Machine-learning estimates, not calculations

Au(111)/Ti$_8$C$_5$(01-12) interface
functional: ML-estimated r2SCAN+rVV10
work of separation: 2.79 J/m²

Os(0001)/BaSb$_2$O$_6$(10-11) interface
functional: ML-estimated r2SCAN+rVV10
remark: this method failed a lab check: work of separation
work of separation: 1.66 J/m²

I4/m Ti5Te4(110) on Pnma SrH2(100)
functional: ML-estimated r2SCAN+rVV10
remark: this method failed a lab check: work of separation
work of separation: 0.97 J/m²

Ti$_5$Al$_2$C$_3$(0001)/YH$_2$(110) interface
functional: ML-estimated r2SCAN+rVV10
work of separation: 1.85 J/m²

Ca(001)/ζ-Fe2N-type Mo$_2$C(110) interface
functional: ML-estimated r2SCAN+rVV10
remark: this method has passed no lab check, and failed one on pairs that react
work of separation: 2.46 J/m²

CuMnAs(001)/Ge$_2$ON$_2$(110) interface
functional: ML-estimated r2SCAN+rVV10
remark: this method failed a lab check: work of separation
work of separation: 2.1 J/m²

HoMg(110)/CoB(210) interface
functional: ML-estimated r2SCAN+rVV10
work of separation: 3.33 J/m²

Sb$_2$Te(0001)/Hf$_3$Ge$_2$(100) interface
functional: ML-estimated r2SCAN+rVV10
work of separation: 1.89 J/m²